# A fitted model's guesses for real and hypothetical materials

tetragonal Ba3Hf2Se7 in I4/mmm, calculated at 300 K | ML-r²SCAN | isotopically pure lattice thermal conductivity 1.3 W/(m K)
tetragonal Ca15O16 in I4/mmm | ML-r2SCAN+U | bulk modulus 110 GPa